Approximate values from a learned model for materials that may not exist

With ML-r2SCAN with HSE06's shift, we obtain for melt-quenched amorphous Bi0.61Ba0.39O1.31 (remark: a learned potential made the glass; this method failed a lab check) a predicted Tauc gap of 3.05 eV. With ML-r2SCAN with HSE06's shift, we obtain for melt-quenched amorphous aluminum zinc oxynitride (Al0.56Zn0.44O0.681N0.4) (remark: a learned potential made the glass; this method failed a lab check) a predicted Tauc gap of 3.12 eV. Calculations on amorphous Zr57Zn43 oxide with ML-r2SCAN with HSE06's shift (remark: a learned potential made the glass; this method failed a lab check) yield a predicted Tauc gap of 4.78 eV. With ML-r2SCAN with HSE06's shift, we obtain for melt-quenched amorphous Se0.83S0.09Si0.08 (remark: a learned potential made the glass; this method failed a lab check) a predicted Tauc gap of 1.56 eV. Calculations on amorphous Te73Ga15Co12 oxide with ML-r2SCAN with HSE06's shift (remark: a learned potential made the glass; this method failed a lab check) yield a predicted Tauc gap of 3.59 eV. Calculations on melt-quenched amorphous Ta0.93Y0.07O2.43 with ML-r2SCAN with HSE06's shift (remark: a learned potential made the glass; this method failed a lab check) yield a predicted Tauc gap of 4.67 eV. With ML-r2SCAN with HSE06's shift, we obtain for melt-quenched amorphous Si0.73P0.23Al0.04O2.1 (remark: a learned potential made the glass; this method failed a lab check) a predicted Tauc gap of 7.75 eV. Calculations on melt-quenched amorphous S0.68Sb0.16Ge0.16 with ML-r2SCAN with HSE06's shift (remark: a learned potential made the glass; this method failed a lab check) yield a predicted Tauc gap of 2.25 eV.